Estimates for ideal, clean interfaces

| Crystal | Theory | Remark | Work of separation [J/m²] |
|---|---|---|---|
| film of YSi(010) on LiNbO3(11-20) | ML-estimated r2SCAN+rVV10 | this method failed a lab check: work of separation | 1.6 |